It is well established that the ML-estimated Debye temperature of Na0.88Sb3N3.7O0.3 is 540 kelvins.